Formula	Symmetry	System	Method	Result
InLa$_3$O$_6$	P1	-	ML-r²SCAN	Frohlich coupling strength for holes 5.5
Mg$_3$SrGeN$_4$	Cm	-	ML-r²SCAN	energy spacing of the two uppermost valence bands 0.087 eV
Cu$_2$Ni$_5$Fe$_5$	C2/m	-	ML-r²SCAN	interband ε$_2$ at 2 eV 22.9
NiLi$_4$N$_2$	P$\bar{1}$	temperature: 300 K	ML-r²SCAN	percentage share of four-phonon interactions in the scattering of heat-conducting phonons 10.3